## In$_{8}$SbO$_{4}$(AsO$_{4}$)$_{7}$ in I-42m
ML-DFT-r2SCAN results
shear modulus G: 52 GPa

## Nb$_{4}$N$_{5}$(001) on top of Ru(10-10)
ML-r2SCAN+rVV10 results
remark: this method failed a lab check
work of separation: 3.29 J m⁻²